Values estimated by a neural network for known or invented materials (not first-principles results).

Ra6Sb2PN [P21/c] by ML-r²SCAN+rVV10 => cohesive energy 3.42 eV/atom